triclinic NbO3 in P-1, neutral O monovacancy, in the oxygen-rich limit / ML-r2SCAN+rVV10 / energy of formation 1.03 eV
hexagonal titanium in P63/mmc, V as a dilute alloying solute / ML-r2SCAN / heat of solution with respect to the pure elemental solute 0.46 eV
trigonal Ca2(BO3)I in P-3m1 / ML-HSE06 / predicted bandgap energy 5.00 eV
tetragonal SnGeO4 in I41md, Sb substituting for Sn / ML-r2SCAN with HSE06 band edges (remark: further charges may be stable) / trap level E_t − E_v (0/+) 3.04 eV
tetragonal Ba3SiO5(110)/cubic CdS(111)A heterointerface / ML-r2SCAN+rVV10 with HSE06 band edges / valence band step from the substrate to the film -0.18 eV
monolayer Sb2Te3 on Bi(01-12) / ML-r2SCAN+rVV10 / ideal work of separation (unrelaxed) 0.36 J m⁻²
NbPd3 on BP(110) / ML-r2SCAN with HSE06 band edges (remark: this method failed a lab check) / electron Schottky barrier 1.30 eV
cubic boron monoarsenide in F-43m, P substituting for B, under the most favorable growth conditions for the defect / ML-r2SCAN with HSE06 band edges (remark: further charges may be stable) / formation energy with the Fermi level at midgap 2.84 eV
amorphous Si-H-N-C (16 at.% H, 11 at.% N and 8 at.% C, balance Si, 2.152 g/cc) / ML-r2SCAN+rVV10 (remark: a learned potential made the glass) / formation energy per atom 0.01 eV per atom
Ra2CdF8 in Imm2 / ML-r2SCAN / effective mass of a hole (m*_h) 7.5 m0
orthorhombic LaRh(001) on a cubic Li3Sb(110) substrate, coincidence cell 2 / ML-r2SCAN+rVV10 (remark: this method failed a lab check) / work of separation W_sep 1.43 J m⁻²
monoclinic ScHf(CN2)2N in C2/m, temp. 300 K / ML-r2SCAN / k_L (no isotope scattering) 5.6 W m⁻¹ K⁻¹
hexagonal rubidium tetrafluoroaluminate in P-62m / ML-r2SCAN (remark: without LO-TO splitting) / top zone-centre optical mode 698 cm⁻¹
(NH4)2CrO4 in C2/m / ML-r2SCAN / optical permittivity ε_opt 2.87
tetragonal Ga2GeTe in I-42d / ML-HSE06 / optical permittivity ε_opt 12.7
triclinic Cs2HfGe2Cl10 in P1 / ML-HSE06 / predicted bandgap energy 4.25 eV
Sn(100) deposited on CaF2(110) / ML-r2SCAN+rVV10 with HSE06 band edges / electron Schottky barrier 4.35 eV
LaPSe3 in P21/c, (010) surface / ML-r2SCAN+rVV10 / ionization potential (IP) 5.67 eV
monoclinic SiTeO5 in P21 / ML-r2SCAN+rVV10 / predicted bandgap energy 2.76 eV
monoclinic RbK2ScF6 in P21/c / ML-r2SCAN / conduction-band effective mass 0.60 m0
single-layer SnO contacted by Ni(111) / ML-r2SCAN+rVV10 with HSE06 band edges (remark: this method failed a lab check) / electron Schottky barrier 1.67 eV
monolayer WSSe (S side down) on TiN(100) / ML-r2SCAN+rVV10 with HSE06 band edges (remark: this method failed a lab check) / electron Schottky barrier 0.13 eV
amorphous Sn0.63W0.2In0.17O2.115 / ML-r2SCAN+rVV10 (remark: a learned potential made the glass) / ρ 6.66 g/cm³
Al3Ga deposited on SiO2 / ML-r2SCAN (remark: a learned potential made the glass; this method failed a lab check) / EWF 3.96 eV